Task: estimate the ML-r2SCAN+rVV10 result for glassy C-Si-H (24 at.% Si and 6 at.% H, balance C, density 2.288 g/cm³) (remark: a learned potential made the glass).
Answer: E 185 GPa

Q: What does ML-r²SCAN give for Hf2Zr3SiO12 [P1]?
A: The bulk modulus is 205 GPa.

Q: What does ML-r²SCAN give for Hf₂Ni/BP (001)?
A: The interfacial energy is 0.44 J/m².

Q: What does ML-HSE06+SOC give for In0.1875Al0.125Ga0.6875As/Al0.8125Ga0.1875As on InP(001) (remark: this method failed a lab check)?
A: The electron barrier from In₀.₁₈₇₅Al₀.₁₂₅Ga₀.₆₈₇₅As into Al₀.₈₁₂₅Ga₀.₁₈₇₅As is 0.45 eV.

Task: estimate the ML-r2SCAN+rVV10 result for Cs₄Na₃ScSe₂O₉ [No. 5].
Answer: electron band mass 2.16 m_e

Q: What does ML-r²SCAN give for a RhIn/a-Al₂O₃ stack (remark: a learned potential made the glass)?
A: The work of adhesion Wad for rigid separation is 0.65 J/m².

Task: estimate the ML-r²SCAN result for amorphous Se77Al19Y4 oxynitride with 24% N (remark: a learned potential made the glass).
Answer: formation energy -1.57 eV/atom

Q: What does ML-RPBE give for the (170) Ba₃Cu₅ surface [No. 63]?
A: The CO adsorption energy using the revised PBE functional of Hammer, Hansen and Nørskov is -0.88 eV.

Task: estimate the ML-r2SCAN+rVV10 result for Hg₂LuSe₃Br [No. 4] (temperature: 300).
Answer: isotope-pure κph at T = 300 K, averaged over directions (BTE, r2SCAN) 0.51 W/(m K)

Task: estimate the ML-r2SCAN+rVV10 result for Sn₄Se₃O₅ [No. 160].
Answer: predicted energy band gap 0.65 eV

Q: What does ML-HSE06 give for the (100) BaIn₂P₂ surface [No. 11] (from the bulk band edges)?
A: The ionization potential is 4.19 eV.

Q: What does ML-r²SCAN give for HfTi₃V₂Al₂ [No. 224]?
A: The ΔHf is -0.24 eV/atom.

Task: estimate the ML-r2SCAN+rVV10 result for Tb₄Sb₃Te [No. 221].
Answer: bulk modulus 68 GPa

Q: What does ML-r²SCAN give for a Cr₃Ta/a-HfO₂ stack, with 7 O/nm² at the interface (remark: a learned potential made the glass; this method failed a lab check)?
A: The effective work function (EWF) is 4.34 eV.

Q: What does ML-r²SCAN give for AgCo [No. 129]?
A: The G-modulus is 45.0 GPa.

Task: estimate the ML-HSE06 result for MgZrPtGa [F-43m].
Answer: predicted energy band gap 0.00 eV

Task: estimate the ML-r2SCAN with HSE06 band edges result for ZrNi₂Ga/GaN (10-10) (remark: this method failed a lab check).
Answer: electron injection barrier 0.87 eV

Task: estimate the ML-r2SCAN+rVV10 with HSE06 band edges result for the Rh (100)/GeS monolayer junction (remark: this method failed a lab check).
Answer: electron injection barrier 0.76 eV

Q: What does ML-r2SCAN+U give for CuGa2(NbO4)2·2H2O [P1]?
A: The electron band mass is 8.7 m_e.

Task: estimate the ML-r2SCAN+rVV10 result for NiAl(110) on CaF2(111) (fluorite structure) (remark: this method failed a lab check).
Answer: W_sep 0.44 J/m²

Q: What does ML-r2SCAN with HSE06's shift give for glassy silicon calcium magnesium oxynitride (Ca/(Si+Ca+Mg) = 0.32, Mg/(Si+Ca+Mg) = 0.13, N/(N+O) = 0.47) (remark: a learned potential made the glass; this method failed a lab check)?
A: The predicted Eg (Tauc) is 4.83 eV.

Q: What does ML-r2SCAN+rVV10 give for the tetragonal ZnF₂ (110)/hexagonal AlN (11-20) interface, lattice match 2 (remark: this method failed a lab check)?
A: The W_sep is 2.03 J/m².

Task: estimate the ML-HSE06 result for Rb2FeS2 [Ibam].
Answer: predicted energy band gap 2.77 eV

Q: What does an ML model of a dielectric-dependent hybrid+SOC give for the junction between PbTiO₃ and Ca₀.₅Pb₀.₅Sn₀.₅Ti₀.₅O₃ grown on LaAl₀.₅Ga₀.₅O₃(001) (remark: this method failed a lab check)?
A: The electron barrier from PbTiO₃ into Ca₀.₅Pb₀.₅Sn₀.₅Ti₀.₅O₃ is 1.10 eV.